Machine-learning estimates, not calculations

Within ML-estimated r²SCAN+rVV10, Pnma GdScO3(110) on P42/m La2Pd2O5(110) is found to have a work of separation of 1.71 J/m².
Within ML-estimated r²SCAN+rVV10, MgCu2-type ScNi2(111) with an orthorhombic V6Si5(110) overlayer is found to have a work of separation of 4.24 J/m².
tetragonal Ba2ZnN2(001) with an orthorhombic Cu3Sn(001) overlayer was studied in ML-estimated r²SCAN+rVV10 (remark: this method failed a lab check: work of separation), where its work of separation equals 1.27 J/m².
Fm-3m Rh2P(110) on Fd-3m YPt2(110) was studied in ML-estimated r²SCAN+rVV10, where its work of separation equals 3.36 J/m².
Within ML-estimated r²SCAN+rVV10, hexagonal Ta4AlC3(0001) with a Cu3Au-type NbIr3(110) overlayer is found to have a work of separation of 6.25 J/m².
Within ML-estimated r²SCAN+rVV10, orthorhombic CaCl2(100) with a tetragonal LaCuOS(001) overlayer is found to have a work of separation of 0.53 J/m².
β-Ta2N(10-10) with a trigonal Ti3O(10-10) overlayer was studied in ML-estimated r²SCAN+rVV10, where its work of separation equals 5.69 J/m².
Within ML-estimated r²SCAN+rVV10, L12 ThRh3(100) with a cubic SrHg(111) overlayer is found to have a work of separation of 2.8 J/m².
Within ML-estimated r²SCAN+rVV10, Fd-3m LiGa(100) on R-3m PtCoO2(11-20) is found to have a work of separation of 2.73 J/m².
4H SiC(0001)A with a cubic ThN(111) overlayer was studied in ML-estimated r²SCAN+rVV10 (remark: this method failed a lab check: work of separation), where its work of separation equals 4.45 J/m².
Within ML-estimated r²SCAN+rVV10, trigonal Rb2PtC2(10-10) with a tetragonal Nb3Si(100) overlayer (remark: this method failed a lab check: work of separation) is found to have a work of separation of 0.97 J/m².
cubic Li2Se(110) with an orthorhombic K2PtS2(011) overlayer was studied in ML-estimated r²SCAN+rVV10, where its work of separation equals 0.33 J/m².